These calculated values have been blurred a little, so none is exact

crystal	space group	case	theory	remark	result
HfZrO₄	Pc	pair made of a Mg substitutional on Hf and a W substitutional on Hf (Mg(Hf)–W(Hf)), an ordered alloy	approximate HSE06 hybrid DFT	some electrons of Mg_Hf–W_Hf(-5) may be the host's own; Mg_Hf–W_Hf(-5) may not be converged	transition level above valence band (-3/-5) 5.12 eV
alpha-GaN	-	pair made of a C substitutional on N and a Li substitutional on Ga (C(N)–Li(Ga))	approximate HSE06 hybrid DFT	C_N–Li_Ga(+5) can rearrange into a lower defect; C_N–Li_Ga(+5) may not be converged; C_N–Li_Ga(+3) can rearrange into a lower defect; C_N–Li_Ga can rearrange into a lower defect	transition level above valence band (+5/+3) 0.49 eV
HfO2	Pca21	Si on Hf's site next to Y on Hf's site	approximate HSE06 hybrid DFT	-	transition level above valence band (0/-1) 0.73 eV
beta-Ga₂O₃	C2/m	pair made of an In substitutional on Ga and a Li substitutional on Ga (In(Ga)–Li(Ga))	approximate HSE06 hybrid DFT	the host may rearrange around In_Ga–Li_Ga(+1)	transition level above valence band (+1/0) 1.38 eV